Estimated by a model fitted to DFT

Calculations on fluorite-type PrH₂(111) on a hexagonal MoC(10-10) substrate with ML-predicted r²SCAN+rVV10 yield an interfacial work of separation of 2.94 J/m².